Neural-network predictions for known or invented materials (not calculations).

DyNiGa4 (Cmcm) / ML-r²SCAN / ΔEf -0.56 eV atom⁻¹
hexagonal B1 P1 (P6_3mc), C-for-P substitution / ML-r2SCAN with HSE06 band edges (remark: further charges may be stable) / (1-/0) acceptor level above the valence band 0.07 eV
FeRu4Al3 (P4/mmm), (001) surface / ML-r²SCAN / E_surf 2.80 J/m²
triclinic Ag7 B12 O36 Sc9 Sr1 (P-1), at 300 kelvin / ML-r²SCAN / lattice thermal conductivity κ_pure of isotopically pure material 1.69 W/m-K
orthorhombic Ti-In-Sn compound TiInSn (Pmm2) / ML-r2SCAN, from the Fermi surface / average plasma frequency 3.19 eV
Ge3Bi2O9 (P63/m) / ML-r2SCAN, without spin-orbit coupling, averaged at 300 K, over all directions / direction-averaged hole mass 1.76 m_e
junction between In0.5625Ga0.4375As0.25P0.75 and indium antimonide, strained to In0.75Ga0.25Sb (001) / ML-HSE06 with spin–orbit coupling (remark: this method failed a lab check) / valence band offset (In0.5625Ga0.4375As0.25P0.75 relative to InSb) -0.33 eV
a-Ga0.31Ge0.07Se0.62 / ML-r2SCAN+rVV10 (remark: a learned potential made the glass) / elastic modulus 31.2 GPa
hexagonal La-Pd-Sn compound LaPd3Sn2 (P6/mmm) / ML-r²SCAN / estimated energy band gap 0.00 eV
Ga3GeSe2 (P3m1) / ML-r²SCAN / estimated energy band gap 0.00 eV
tetragonal Ba-Pd-Sc-Ga compound Ba2PdSc3Ga4 (P-4m2) / ML-r²SCAN / plasma energy 2.52 eV
tetragonal Co8 La5 Mn1 Sc2 Y2 (P4/mmm) / ML-r²SCAN / G-modulus 32.7 GPa